Task: estimate the ML-DFT (r2SCAN) result for rhombohedral LiPO$_3$ (space group R$\bar{3}$).
Answer: c$_v$ at 298 K 0.897 kJ/(kg K)

Q: What does ML-hybrid DFT (HSE06) give for tetragonal ThPCl (space group P4/nmm)?
A: The α$_e$ is 10.8 Å³ per formula unit.

Q: What does ML-r2SCAN+rVV10 with HSE06 band edges give for a substitutional Tm impurity at the In site in orthorhombic BaIn$_2$Se$_4$ (space group Fddd) (under the most favorable growth conditions for the defect) (remark: further charges may be stable)?
A: The formation energy E$_f$ of the defect with charge 0 for a Fermi level at the top of the valence band is 0.97 eV.

Task: estimate the ML-r2SCAN shifted to the HSE06 gap result for rhombohedral TiSb(VO$_4$)$_3$ (space group R3c).
Answer: n at 589 nm 2.10

Task: estimate the ML-DFT (r2SCAN) result for rhombohedral CaNiIrCu (space group R3m).
Answer: universal anisotropy index (5G_V/G$_R$ + K$_V$/K$_R$ − 6) 3.7

Q: What does ML-DFT (r2SCAN) give for tetragonal Sr$_5$Ru$_2$Al (space group I4/mcm)?
A: The ω$_p$,min is 1.83 eV.

Q: What does ML-DFT (r2SCAN) give for tetragonal Sc$_{12}$Fe$_{16}$Ge$_3$Rh (space group P4/mmm)?
A: The interband ε$_2$ at 1.5 eV is 23.1.

Task: estimate the ML-r2SCAN+rVV10 result for Ti$_4$O$_5$(100)/TiC(100).
Answer: contact potential difference Φ(Ti$_4$O$_5$) − Φ(TiC) -1.90 eV

Task: estimate the ML-DFT (r2SCAN) result for tetragonal V$_5$Rh$_4$Mo (space group P4/mmm).
Answer: minimum unscreened plasma energy over polarizations 3.33 eV

Q: What does ML-DFT (r2SCAN) give for orthorhombic YZrO$_2$N (space group Pnma)?
A: The phonon band center is 340 cm-1.

Q: What does ML-DFT (r2SCAN) give for tetragonal In$_3$GaMg$_4$ (space group P4/mmm)?
A: The density of states at the Fermi level with spin-orbit coupling is 0.358 per eV per atom.

Task: estimate the ML-DFT (r2SCAN) result for trigonal Ca$_3$Bi$_2$B$_2$PtO$_{11}$ (space group P$\bar{3}$).
Answer: elastic constant C$_{12}$ 68 GPa

Q: What does ML-r2SCAN+rVV10 give for orthorhombic Fr$_2$Rb$_6$Br$_7$F (space group Cmmm)?
A: The predicted minimum vertical band gap in the presence of SOC is 4.36 eV.

Q: What does ML-HSE06+SOC give for Al0.625Ga0.375Sb/InAs0.3125P0.6875 on InAs(110)?
A: The predicted E$_g$(InAs$_{0.3125}$P$_{0.6875}$) is 0.69 eV.

Q: What does ML-DFT (r2SCAN) give for monoclinic Co$_5$Pt$_2$ (space group C2/m)?
A: The unscreened Drude plasma frequency ħω_p is 5.90 eV.

Q: What does ML-r2SCAN+rVV10 shifted to the HSE06 gap give for trigonal V$_3$Pb$_2$Se$_2$IBr$_8$ (space group P3m1)?
A: The double refraction for 589 nm light is 0.25.

Task: estimate the ML-r2SCAN+U shifted to the HSE06 gap result for SrWAlO5 (space group P-31m).
Answer: long-wavelength birefringence 0.141

Task: estimate the ML-DFT (r2SCAN) result for Ba3CrS5 (space group P63/mcm).
Answer: absolute spin polarisation at the Fermi level 1.8 %

Task: estimate the ML-DFT (r2SCAN) result for rhombohedral Sc$_2$Pd$_4$CoSn (space group R$\bar{3}$m).
Answer: interband ε$_2$ at 2 eV 13.1

Q: What does ML-r2SCAN+rVV10 give for SrBaRhZn (space group R3m)?
A: The α$_s$ (opaque sample) is 46.6 %.

Task: estimate the ML-DFT (r2SCAN) result for rhombohedral ZnMnRh$_4$Ge$_2$ (space group R$\bar{3}$m) (remark: probably metallic, and in good metals electrons carry most of the heat).
Answer: κ$_L$,min 1.09 W/m-K

Q: What does ML-r2SCAN+rVV10 give for monoclinic Al$_{10}$AgSb$_5$Te$_7$Se (space group Cc)?
A: The F$_{vib}$(600 K) is -170 meV per atom.

Q: What does ML-r2SCAN+U give for orthorhombic Tc$_2$PtPb$_5$O$_{14}$ (space group Cmmm)?
A: The Young's modulus E is 85 GPa.

Q: What does ML-r2SCAN+rVV10 give for Ta$_2$O$_5$(100)/LaOS(201)?
A: The interface dipole is 1.12 eV.

Q: What does ML-r2SCAN+rVV10 give for monoclinic C$_{12}$H$_{16}$Te$_2$ (space group P2$_1$)?
A: The mean atomic volume is 10.4 Å3/atom.

Q: What does ML-r2SCAN+rVV10 shifted to the HSE06 gap give for rhombohedral UNb$_6$Br$_{18}$ (space group R$\bar{3}$)?
A: The α$_{dir}$(589 nm) is 3.6 per μm.

Task: estimate the ML-DFT (r2SCAN) result for rhombohedral ZnMnSeS (space group R3m).
Answer: P-wave velocity V$_P$ 4.67 km s⁻¹

Task: estimate the ML-DFT (r2SCAN) result for rhombohedral La$_6$CoRu$_2$Cu (space group R3).
Answer: ε$_2$ at 633 nm 23.6

Task: estimate the ML-r2SCAN, of the electrons alone, at long wavelengths result for monoclinic Sr$_3$BaN$_2$H$_2$ (space group Cm).
Answer: index of refraction 2.29

Q: What does ML-DFT (r2SCAN) give for orthorhombic MoCr$_2$Ge (space group Ama2)?
A: The lightness in the CIE L*a*b* color space is 80.5.

Q: What does ML-r2SCAN+rVV10 with HSE06 band edges give for Mg vacancy in CsGdMgSe3 (space group Cmcm) (in the growth that favours it most) (remark: further charges may be stable)?
A: The formation energy E$_f$ of the defect with charge +2 for a Fermi level at the top of the valence band is 0.69 eV.

Task: estimate the ML-DFT (r2SCAN) result for monoclinic SrAg$_3$Sn (space group Cm).
Answer: N(E$_F$) 0.350 per eV per atom